Approximate values from a learned model for known or invented materials (not first-principles results):

[ML-r²SCAN+rVV10] PbMg(BO3)2 (R-3): ΔH_f = -2.3 eV/atom
[ML-r²SCAN+rVV10] Mo7ReS16 (R-3): ΔH_f = -0.9 eV/atom
[ML-r2SCAN meta-GGA] Hf3TiGePt3O16 (C2/c): ΔH_f = -2.3 eV/atom
[ML-r2SCAN meta-GGA] Ba21P4S14 (C2/m): ΔH_f = -2.0 eV/atom
[ML-r²SCAN+U+rVV10] ScInMnI6 (P-31c): ΔH_f = -1.0 eV/atom
[ML-r²SCAN+rVV10] Al3Te4 (R-3): ΔH_f = -0.4 eV/atom
[ML-r2SCAN meta-GGA] YCu2P2 (P-3m1): ΔH_f = -0.8 eV/atom
[ML-r2SCAN meta-GGA] SrAg2Se2 (R-3m): ΔH_f = -1.0 eV/atom
[ML-r2SCAN meta-GGA] La26Ge9Te12P6 (R-3m): ΔH_f = -1.6 eV/atom
[ML-r²SCAN+U] columbite nickel(II) niobate: ΔH_f = -2.6 eV/atom
[ML-r2SCAN meta-GGA] Ca5LaPd6 (Cmmm): ΔH_f = -0.7 eV/atom
[ML-r2SCAN meta-GGA] Nd3HgN (Pm-3m): ΔH_f = -0.9 eV/atom
[ML-r2SCAN meta-GGA] YNiC (P4_2/mmc): ΔH_f = -0.4 eV/atom
[ML-r2SCAN meta-GGA] Gd2Mg2O5 (Cmcm): ΔH_f = -3.3 eV/atom
[ML-r2SCAN meta-GGA] WYbGaF6 (P-31c): ΔH_f = -2.9 eV/atom
[ML-r2SCAN meta-GGA] Nb3C2 (R-3c): ΔH_f = -0.6 eV/atom
[ML-r2SCAN meta-GGA] BaMo2O7 (Cc): ΔH_f = -2.4 eV/atom
[ML-r2SCAN meta-GGA] NaLa4LuO8 (Cmmm): ΔH_f = -3.5 eV/atom
[ML-PBE0] AcZrVO6 (C2/m): ΔH_f = -3.2 eV/atom
[ML-r2SCAN meta-GGA] TmFePd6 (Fm-3m): ΔH_f = -0.5 eV/atom
[ML-r²SCAN+rVV10] Sr3PdTe4 (I4/mmm): ΔH_f = -1.5 eV/atom
[ML-r2SCAN meta-GGA] TiCr3Zn2C2 (P1): ΔH_f = -0.2 eV/atom
[ML-r2SCAN meta-GGA] HfPtGa (P2/c): ΔH_f = -1.0 eV/atom
[ML-DFT-LDA] Ti3Pd2Pt (P4/mmm): ΔH_f = -0.7 eV/atom